formula, symmetry, system, functional, E_sol relative to the pure solute element [eV]
Ru (ruthenium), P6₃/mmc, dilute Sn impurity, ML-r²SCAN+rVV10, 0.81
Cu (copper), Fm3̄m, dilute Y impurity, ML-r2SCAN, 1.07
fcc rhodium, -, dilute Au impurity, ML-r2SCAN, 0.79
W, Im-3m, dilute Cu solute, ML-r2SCAN, 1.63